| Formula | Symmetry | Case | Functional | Remark | Result |
|---|---|---|---|---|---|
| a-Zr0.63Al0.27B0.1O1.815 | - | - | ML-r²SCAN+rVV10 | a learned potential made the glass | per-atom formation energy -3.45 eV/atom |
| orthorhombic Cl1 I1 O2 Sc2 | Pmm2 | - | ML-r²SCAN+rVV10 | - | electron effective mass 2.02 m0 |
| a-Si0.61La0.24Zr0.15O1.88 | - | - | ML-r²SCAN+rVV10 | a learned potential made the glass | Young's modulus (Y) 76 GPa |
| hexagonal Al1 Ba2 C2 Ta1 | P63/mmc | - | ML-DFT-r2SCAN | - | shear elastic modulus 23.4 GPa |
| orthorhombic Pd4 Sr2 Zn3 | Fmmm | - | ML-DFT-r2SCAN | - | plasma frequency ωp 4.16 eV |
| Al0.0625Ga0.9375As0.5625Sb0.4375/Al0.5Ga0.5As on GaAs(001) | - | - | ML-HSE06 + SOC | this method failed a lab check | valence band offset Ev(Al0.0625Ga0.9375As0.5625Sb0.4375) − Ev(Al0.5Ga0.5As) 0.88 eV |
| a-Si0.69Sc0.31OxNy (N/(N+O) = 0.24) | - | - | ML-DFT-r2SCAN | a learned potential made the glass | ΔE_form -2.63 eV/atom |
| rhombohedral Ga3 O1 Sr3 Zr1 | R-3m | - | ML-DFT-r2SCAN | - | bulk elastic modulus 52 GPa |
| (20-21)-oriented hexagonal Ba1 O3 Zr1 surface | P63cm | - | ML-DFT-r2SCAN | - | surface energy 0.93 J m⁻² |
| KGaAs2O7 | P-1 | - | ML-DFT-r2SCAN | - | bulk elastic modulus 59 GPa |
| a-As15Ge8S77 | - | - | ML-r²SCAN+rVV10 | a learned potential made the glass | density (d) 2.55 g/cc |
| triclinic Ag2 O7 W2 | P-1 | substitutional niobium impurity at the tungsten site | ML-DD-RSH-CAM | further charges may be stable | donor level (0/+) above Ev 0.75 eV |
| a-Mg28Se12Te60 | - | - | ML-r²SCAN+rVV10 | a learned potential made the glass | per-atom formation energy -0.45 eV/atom |
| amorphous Ta91Al9 oxide | - | - | ML-r²SCAN+rVV10 | a learned potential made the glass | density (d) 7.19 g/cc |
| trigonal H2 K3 | P-3m1 | - | ML-DFT-r2SCAN | - | bulk elastic modulus 8.0 GPa |
| orthorhombic Cd1 Cs1 Dy1 Se3 | Cmcm | - | ML-r²SCAN+rVV10 | - | valence-band hole effective mass 0.74 m0 |
| tetragonal Pd8 Ru1 | I4/mmm | - | ML-r²SCAN, from the Fermi surface | - | direction-averaged plasma frequency 5.34 eV |
| Be3Hf2O7 | P-421m | O vacancy | ML-r²SCAN with HSE06 band edges | further charges may be stable | acceptor level (-/0) above Ev 5.50 eV |
| Gd2PtSnO6 | P21/c | - | ML-DFT-r2SCAN | - | shear elastic modulus 62 GPa |
| Ba3Zr2O7 | I4/mmm | F on O's site | ML-r²SCAN with HSE06 band edges | further charges may be stable | acceptor level (-/0) above Ev 4.84 eV |
| triclinic Ag2 Na1 S3 Sb1 Se1 | P1 | - | ML-DD-r²SCANH with spin-orbit coupling | - | predicted band gap 1.73 eV |
| Co(0001) on antifluorite-type Na2O(111) | - | - | ML-r²SCAN+rVV10 with HSE06 band edges | - | Ec − EF at the interface 2.55 eV |
| orthorhombic N2 Pb3 Sr7 | Pmna | - | ML-DFT-r2SCAN | - | shear elastic modulus 26.1 GPa |
| In0.5Ga0.5P/InAs0.4375P0.5625 heterojunction (substrate: GaAs(110)) | - | - | ML-HSE06 + SOC | this method failed a lab check | valence band offset Ev(In0.5Ga0.5P) − Ev(InAs0.4375P0.5625) -0.56 eV |